Estimates, from a fitted model

For each compound: ML-estimated Debye temperature [kelvins]; ML-estimated bulk modulus K [GPa]; ML-estimated highest optical phonon frequency [cm⁻¹]; ML-estimated point of fusion [kelvin]
Y₃Lu₃Sb₆PdAu₃: 208 78 184 1555
Li₀.₀₉Na₀.₆₆Ba₀.₁Nb₀.₉Ti₀.₂₅O₃: 500 127 896 1560
Na₃TaO₈: 342 45.1 879 999
KBi: 127 16.6 132 815
cubic Pb₀.₁Sn₀.₉Se₀.₁₅Te₀.₈₅ [Fm3̄m]: 194 41.3 70.1 991
Ba₂Cd₂Se₂OF₂: 212 56 434 1391
Ni₂Sn: 309 156 255 1326
Eu₀.₇₅Sm₀.₂₅BiO: 180 51 381 1509
MnMo₄S₈: 351 89 440 1536
V₁.₈Nb₀.₂Ni₀.₈₅Se₄: 271 82 308 1331
PrIn₂Ir: 196 93 186 1550
GdOHoS₂: 297 95 472 1932
Yb0.05Ca0.95Cu1.86P2: 342 86 369 1410
Sc₅Si₄Rh₆S₁₀: 355 111 483 1595
ScGePd2: 264 137 225 1670
DyOsZn: 240 127 249 1617
EuTlI₃: 109 16.9 124 829
FeNi₂Te₂: 205 53 267 1103
Ti₂AlC₀.₂N₀.₈: 719 168 628 2284
Mg₀.₉₇Pb₀.₀₃: 361 35.8 270 838
tetragonal PrIrSi₃ [I4mm]: 382 131 424 1872
NiZn₂InSe₄: 237 55 240 1283
GdCo2.91Au0.09: 258 118 293 1460
CrAs0.8N0.2: 385 121 491 1446